Calculated results with some random noise added

- monoclinic HfO2, Ba_Hf substitution paired with an O vacancy: approximate HSE06 binding energy (attraction positive) for Ba_Hf(-2) + v_O(0) → Ba_Hf–v_O(-2) 1.31 eV
- 3C-SiC, C on the Si site beside Al at a Si site: approximate HSE06 (remark: Al_Si(0) may not be converged) E_B (neutral) 0.03 eV
- α-Al2O3 (R-3c), Cu at an interstitial site and Mg on the Al sublattice side by side: approximate HSE06 (remark: Mg_Al–Cu_i(+2) can rearrange into a lower defect; Mg_Al–Cu_i can rearrange into a lower defect) complex binding energy for total charge +2 1.63 eV
- wurtzite GaN, Mn on Ga's site next to interstitial F: approximate HSE06 (remark: Mn_Ga–F_i can rearrange into a lower defect; F_i can rearrange into a lower defect) neutral-state association energy 1.22 eV